Approximate values from a learned model for possibly hypothetical materials:

We ran ML-r2SCAN with HSE06 band edges on ZrAg on InGaP₂(110) (remark: this method failed a lab check) and found that its n-SBH is 0.80 eV. When Ta₅Si₃ on AlGaN₂(101̄0) is calculated with ML-r2SCAN with HSE06 band edges (remark: this method failed a lab check), the n-SBH is 1.66 eV. We ran ML-r2SCAN with HSE06 band edges on V₃Rh on GaN(101̄0) (remark: this method failed a lab check) and found that its n-SBH is 0.72 eV. We ran ML-r2SCAN with HSE06 band edges on VIr₃ on β-Ga₂O₃(001) (remark: this method failed a lab check) and found that its n-SBH is 0.59 eV. We ran ML-r2SCAN with HSE06 band edges on Pd₅B₂ on BP(110) (remark: this method failed a lab check) and found that its n-SBH is 1.28 eV. When HfPd3 on Si(111), with segregated Ga is calculated with ML-r2SCAN with HSE06 band edges (remark: this method failed a lab check), the n-SBH is 0.66 eV. When Ta₂C on In₂AsP(110) is calculated with ML-r2SCAN with HSE06 band edges (remark: this method failed a lab check), the n-SBH is -0.22 eV. We ran ML-r2SCAN with HSE06 band edges on WNi₄ on diamond(111) (remark: this method failed a lab check) and found that its n-SBH is 4.37 eV. We ran ML-r2SCAN with HSE06 band edges on La₃Se₄ on AlN(0001̄) (remark: this method failed a lab check) and found that its n-SBH is 2.89 eV. When HfIr₃ on F-terminated diamond(110) is calculated with ML-r2SCAN with HSE06 band edges (remark: this method failed a lab check), the n-SBH is 0.81 eV. We ran ML-r2SCAN with HSE06 band edges on SrSi on ZnSe(110) (remark: this method failed a lab check) and found that its n-SBH is 0.36 eV. When AuGa₂ on AlN(0001) is calculated with ML-r2SCAN with HSE06 band edges (remark: this method failed a lab check), the n-SBH is 2.39 eV. We ran ML-r2SCAN with HSE06 band edges on Zr₂Pd on CdTe(001) (remark: this method failed a lab check) and found that its n-SBH is 0.31 eV. We ran ML-r2SCAN with HSE06 band edges on LaSi on GaN(0001) (remark: this method failed a lab check) and found that its n-SBH is 0.42 eV. When LaPd₃ on AlGaN₂(0001) is calculated with ML-r2SCAN with HSE06 band edges (remark: this method failed a lab check), the n-SBH is 1.54 eV. When ScPt on Ge(100) is calculated with ML-r2SCAN with HSE06 band edges (remark: this method failed a lab check), the n-SBH is 0.30 eV. When Ti₂Pd on AlGaN₂(0001) is calculated with ML-r2SCAN with HSE06 band edges (remark: this method failed a lab check), the n-SBH is 0.89 eV. When Pt2Ge on GaN(000-1) is calculated with ML-r2SCAN with HSE06 band edges (remark: this method failed a lab check), the n-SBH is 1.35 eV. We ran ML-r2SCAN with HSE06 band edges on ScAl₃ on ZnO(101̄0) (remark: this method failed a lab check) and found that its n-SBH is -0.37 eV. When Ta₂B on diamond(110) is calculated with ML-r2SCAN with HSE06 band edges (remark: this method failed a lab check), the n-SBH is 4.30 eV. We ran ML-r2SCAN with HSE06 band edges on ZrRu on CdSe(0001) (remark: this method failed a lab check) and found that its n-SBH is -0.46 eV. We ran ML-r2SCAN with HSE06 band edges on TaPd2 on AlGaN2(0001) (remark: this method failed a lab check) and found that its n-SBH is 1.40 eV. When Hf₂Pd on 4H-SiC(0001) is calculated with ML-r2SCAN with HSE06 band edges (remark: this method failed a lab check), the n-SBH is 1.09 eV. We ran ML-r2SCAN with HSE06 band edges on NbNi₃ on ZnO(101̄0) (remark: this method failed a lab check) and found that its n-SBH is -0.11 eV. When Mo₂S₃ on Si(111) is calculated with ML-r2SCAN with HSE06 band edges (remark: this method failed a lab check), the n-SBH is 0.38 eV. We ran ML-r2SCAN with HSE06 band edges on Nb₃Ga on GaP(110) (remark: this method failed a lab check) and found that its n-SBH is 1.11 eV. We ran ML-r2SCAN with HSE06 band edges on NiSb on 4H-SiC(0001̄) (remark: this method failed a lab check) and found that its n-SBH is 1.52 eV. We ran ML-r2SCAN with HSE06 band edges on Sr₅Si₃ on F-terminated diamond(100) (remark: this method failed a lab check) and found that its n-SBH is 0.53 eV. When YRh₂ on InP(110) is calculated with ML-r2SCAN with HSE06 band edges (remark: this method failed a lab check), the n-SBH is 0.21 eV. When VRh₃ on diamond(100) is calculated with ML-r2SCAN with HSE06 band edges (remark: this method failed a lab check), the n-SBH is 4.26 eV. We ran ML-r2SCAN with HSE06 band edges on Ag3Sb on ZnTe(110) (remark: this method failed a lab check) and found that its n-SBH is 1.31 eV. We ran ML-r2SCAN with HSE06 band edges on Ba on GaAs(100) (remark: this method failed a lab check) and found that its n-SBH is 0.48 eV.